Neural-network predictions for possibly hypothetical materials (not calculations):

Calculations on Sr2AlSbO6 (space group P21/c) with ML-r²SCAN yield a Debye temp. (from avg. phonon frequency) of 669 K.